Estimates from a network trained on simulations.

1. In0.0625Al0.5Ga0.4375As/In0.1875Al0.3125Ga0.5As on InP(001): ML-HSE06 + SOC (remark: this method failed a lab check) conduction band step from In0.0625Al0.5Ga0.4375As to In0.1875Al0.3125Ga0.5As -0.24 eV
2. SrY2Ga6 (space group P4/mmm): ML-DFT-r2SCAN formation energy from the elements -0.57 eV/atom